Estimates, from a fitted model

For each compound: ML-estimated lattice parameter c [Å]; ML-estimated coefficient of thermal conductivity [W/m·K]; ML-estimated shear modulus [gigapascals]; ML-estimated mean atomic volume [Å³ per atom]
NbVBr (P6<sub>3</sub>/mmc, no. 194) = 11.04 5.8 31.7 19.3
SrGe<sub>2</sub>P<sub>2</sub> (I4/mmm, no. 139) = 11.97 3.62 37.6 23
Fe<sub>3</sub>Sb<sub>4</sub>Br<sub>6</sub>O<sub>6</sub> (R3m, no. 160) = 12.76 1.35 13.5 22
Sr<sub>4</sub>Fe<sub>3</sub>O<sub>9</sub> (P3, no. 143) = 11.58 3.69 55 13.6
ScSi<sub>2</sub>Co<sub>4</sub> (P4<sub>2</sub>/mnm, no. 136) = 4.676 14.2 87 12.5
Ta<sub>2</sub>Ni<sub>2</sub>Hg (P4/mbm, no. 127) = 4.465 16.9 74 15.3
chalcopyrite ZnSiSb<sub>2</sub> = 11.91 12.5 33.1 27
Nb<sub>0.2261</sub>Al<sub>0.9</sub>V<sub>0.0119</sub>Sn<sub>0.862</sub> (P4/mmm, no. 123) = 14.25 17.1 43.4 21
SrBa<sub>2</sub>(FeAs)<sub>6</sub> (I4/mmm, no. 139) = 14.12 2.20 37.8 20
Na<sub>9</sub>DyMg<sub>2</sub> (P6<sub>3</sub>/mmc, no. 194) = 11.25 29.9 4.62 35
Ti2CF2 (P-3m1) = 11.26 8.8 72 11.4
Ca<sub>0.85</sub>Nb<sub>0.15</sub>Ni<sub>1.97</sub>As<sub>2</sub> (I4/mmm, no. 139) = 10.38 23.2 41.6 16.4
Ba<sub>2</sub>BBrSb<sub>2</sub> (R-3m, no. 166) = 17.81 1.24 14.0 35
CuClF (P4/nmm, no. 129) = 7.82 2.29 15.6 16.4
Mn3PtH6S10 (R-3) = 10.04 2.12 16.2 16.9
GeC0.9O0.1 (P63mc) = 9.87 53 109 13.1
NASICON-type AgZr<sub>2</sub>P<sub>3</sub>O<sub>12</sub> = 14.39 2.80 43.5 14.3
NbAg3O8 (I-42m) = 8.81 3.44 30.6 13.0
KB<sub>2</sub>Ru<sub>2</sub> (I4/mmm, no. 139) = 10.72 23.2 40.8 17.3
NaSn<sub>4</sub>Ta<sub>3</sub>Te<sub>12</sub> (R3c, no. 161) = 17.57 0.65 15.2 30
P<sub>3</sub>H<sub>8</sub>N<sub>2</sub>O<sub>8</sub> (P4bm, no. 100) = 7.16 1.64 14.0 9.8
In4Pb3S12 (R-3) = 13.74 0.98 20.0 24
TmCoTe (P6<sub>3</sub>/mmc, no. 194) = 6.92 3.71 49.5 21
SmH3C3N6 (R3m) = 9.51 2.71 20.4 11.2
LuVSi (P4/nmm) = 8.22 8.9 59 18.0
SrLi2GeO4 (P32) = 6.94 2.99 48.0 11.9
ZnCo2Si2 (I4/mmm) = 7.33 47.4 89 12.4
Na<sub>3</sub>VLi<sub>6</sub>O<sub>7</sub> (R3, no. 146) = 9.40 2.52 40.9 10.5
Mg<sub>2</sub>ZrH<sub>2</sub> (P6/mmm, no. 191) = 6.15 30.5 43.4 13.6
Mg3Sb (P63/mmc) = 6.16 19.0 21.5 24
Na<sub>0.2895</sub>MgNi<sub>0.005</sub>Ag<sub>0.6755</sub>P<sub>0.99</sub> (I-4c2, no. 120) = 10.87 1.45 30.9 19.5
Ce1 Cu3 Mn3 O13 V1 (#160) = 13.91 2.73 67 10.7